Surrogate-model predictions

BaMoO3 (111) on a SrTl (111) substrate was studied in surrogate r2SCAN+rVV10, where its work of interfacial separation equals 2.1 J m-2.
Sc(0001) on KBr(001) (rock salt structure) was studied in surrogate r2SCAN+rVV10 (remark: this method failed a lab check: a work of adhesion's change between two substrates), where its work of separation (WoS) equals 0.5 J m-2.
Within surrogate r2SCAN+rVV10, Pt (110) on a Nb6C5 (11-1) substrate is found to have a work of interfacial separation of 4.9 J m-2.
Ti3InN (100) on a δ-NbN (100) substrate was studied in surrogate r2SCAN+rVV10, where its work of interfacial separation equals 2.9 J m-2.
Within surrogate r2SCAN+rVV10, SrPo (100) on a ZnGa2Se4 (100) substrate is found to have a work of interfacial separation of 0.2 J m-2.
Within surrogate r2SCAN+rVV10, TiW (110) [bcc (110)] on a MgCl2 (0001) substrate (remark: this method failed a lab check: work of separation) is found to have a work of interfacial separation of 0.3 J m-2.
Within surrogate r2SCAN+rVV10, C2/m TiO(201) on P63/mmc Ti2GaN(0001) is found to have a work of interfacial separation of 3.1 J m-2.
Within surrogate r2SCAN+rVV10, NiSi2 (110) on a LiPb (11-20) substrate is found to have a work of interfacial separation of 1.1 J m-2.
Within surrogate r2SCAN+rVV10, Cr (110) on a Pd7Se2 (10-1) substrate is found to have a work of interfacial separation of 3.8 J m-2.
ZrGe2 (010) on a FeCo (110) substrate was studied in surrogate r2SCAN+rVV10, where its work of interfacial separation equals 3.8 J m-2.
a film of Ca (001) on LaScO3 (001) (orthorhombic perovskite type) was studied in surrogate r2SCAN+rVV10 (remark: this method failed a lab check: a work of adhesion's change between two substrates), where its work of separation (WoS) equals 1.2 J m-2.
Fm-3m Co(111) on Im-3m Cs(111) was studied in surrogate r2SCAN+rVV10, where its work of interfacial separation equals 0.9 J m-2.